Estimates from a network trained on simulations for materials that may not exist (not simulated directly):

We ran ML-r2SCAN+rVV10 on a cubic NaBr(100)/CaFe2O4-type SrY2O4(001) junction (remark: this method failed a lab check) and found that its interface separation energy is 0.57 J/m^2.